monoclinic ScSbO3 (P21/c) by ML-r²SCAN → electronic part of the relative permittivity (ε_el) 4.5
SrGd2O6 (P-31m) by ML-HSE06, on the structure from r2SCAN → ε_∞ (HSE06) 3.4
tetragonal As5H3O4 (P43) by ML-r²SCAN → electronic dielectric permittivity ε_el (r2SCAN meta-GGA) 3.6
tetragonal RaClF (P4/nmm) by ML-r²SCAN → electronic part of the relative permittivity (ε_el) 2.8
monoclinic Ag4Ga4Te3Se2S3 (C2) by ML-r2SCAN and r2SCAN+rVV10 → electronic part of the relative permittivity (ε_el) 8.0
monoclinic W2Nd2O7 (C2/m) by ML-HSE06 → electronic part of the relative permittivity (ε_el) 5.8
monoclinic Cu8Sr3BaS8 (C2/m) by ML-r²SCAN → electronic dielectric permittivity ε_el (r2SCAN meta-GGA) 7.3
monoclinic Fe2Ca2O2Se3 (C2/m) by ML-r²SCAN → electronic part of the relative permittivity (ε_el) 7.8
orthorhombic PuPaCd2O8 (Cmmm) by ML-r²SCAN → electronic part of the relative permittivity (ε_el) 5.5
monoclinic Li2Se (lithium selenide) (C2/m) by ML-r²SCAN → electronic dielectric permittivity ε_el (r2SCAN meta-GGA) 3.9
monoclinic WScBaKO6 (Cc) by ML-HSE06, on the structure from r2SCAN+U → electronic part of the relative permittivity (ε_el) 4.3
BaBiFeTiO6 (R3) by ML-HSE06, on the structure from r2SCAN+U → electronic part of the relative permittivity (ε_el) 5.5